Source of all values: a machine-learned model estimating the named method's output, not calculations or measurements. Some random noise has been added.

With exchange and correlation described by surrogate r2SCAN, the relaxed work of separation (impurity left on the energetically preferred surface) for an interface holding a sheet density of 9.2e14 C atoms per cm² between Ag(001) and SnO2(101) (rutile structure) (remark: not checked against measurements) is 0.64 J/m².
As for W(110)/rock salt-type TaN(110) with S at 3.7 atoms per nm² between film and substrate (remark: not checked against measurements), the interfacial work of separation with surrogate r2SCAN comes out at 1.9 J/m².
The entry for the Na-on-Ge substitution directly beside C on the Ge sublattice in germanium records the surrogate HSE06 pair binding energy (neutral charge states, negative if unbound) as 1.6 eV.
This section concerns P occupying one Si site at the PdGa5/Si(110) interface (remark: an idealized interface), whose best-site segregation energy (interface minus semiconductor interior) in surrogate r2SCAN is -0.8 eV.
With exchange and correlation described by surrogate r2SCAN, the minimum segregation energy (interface minus semiconductor interior, at the most favourable site) for the Mo/Ge(110) interface with one Mg atom in place of a host Ge atom (remark: an idealized interface) is about -2.7 eV.
We consider V-ended V3Si(001) (A15 structure) coated with W(110), with Si impurities at 6.9e14 cm⁻² at the boundary (remark: this method has passed no lab check, and failed one on pairs that react), for which the surrogate r2SCAN+rVV10 impurity-modified work of separation is 4.2 J/m2.
Modelling the interface between CuAu(101) and Zr-ended ZrB2(0001) (aluminium diboride structure) containing a sheet density of 1.0e15 Cl atoms per cm² (remark: not checked against measurements) with surrogate r2SCAN, one finds that the work of separation (relaxed separated slabs minus the joined interface, per unit area, with the impurity on its preferred side) is 0.13 J/m².
The predicted segregation energy (final minus initial energy as the dopant leaves the semiconductor interior for the best interface site) for substitutional N at the interface of Tm on SiGe(001) (remark: an idealized interface), using surrogate r2SCAN, is -3.76 eV.
With exchange and correlation described by surrogate r2SCAN+rVV10, the relaxed interfacial work of separation for La(111) in contact with CaF2(110) (fluorite structure) across an interface containing 1.0e15 atoms/cm² of S (remark: this method failed a lab check: a work of adhesion's change between two substrates) is 0.9 J/m2.
The short answer is that the surrogate HSE06 neutral-state binding energy for Ti at an interstitial site as a nearest neighbour of Sc on a host lattice site in Si is 1.9 eV.
If you need the pair binding energy (neutral charge states, negative if unbound) for one Si atom in place of a host Se atom paired with the Pd interstitial at nearest-neighbour distance in WSe2 (P63/mmc), surrogate HSE06 gives 1.9 eV.
Result for substitutional Sb at an interface site in the WC/Si(111) stack (remark: an idealized interface), surrogate r2SCAN level, segregation energy (dopant energy at the best interface site minus that inside the semiconductor): -0.3 eV.
